Machine-learning estimates, not calculations

Formula; Symmetry; Case; Theory; Result
monoclinic ZrO2; P21/c; C on O's site next to O on Zr's site; estimated HSE06; binding energy (positive if they attract) (C_O(-2) + O_Zr(-2) → C_O–O_Zr(-4)) 1.08 eV
theta-Al2O3; -; Si_Al-Si_Al complex; estimated HSE06; charge-conserving binding energy for Si_Al(+1) + Si_Al(+1) → Si_Al–Si_Al(+2) -0.5 eV
zinc-blende GaAs; -; Na replacing a Ga atom beside substitutional N on the As sublattice; ML-predicted HSE06; fixed-charge binding energy (q = -1) 0.98 eV
wurtzite AlN; -; Fe_Al-Ga_Al pair; estimated HSE06; binding energy of the complex formed via Fe_Al(0) + Ga_Al(0) → Fe_Al–Ga_Al(0) -0.02 eV
4H-SiC; P63mc; Se at a C site beside a Cl_Si substitution; ML-estimated HSE06; pair binding energy at total charge +2 1.47 eV
HfO2; Pca21; As_O substitutional defect paired with the O_Hf substitutional defect at nearest-neighbour distance; estimated HSE06; binding energy for As_O(+3) + O_Hf(0) → As_O–O_Hf(+3) 3.81 eV